Machine-learning estimates, not calculations

We ran estimated HSE06 on Li in place of one Al atom paired with a vacant O site in alpha-Al2O3 in R-3c (remark: shallow levels aren't counted) and found that its +2/+1 thermodynamic level (from VBM) is 0.57 eV.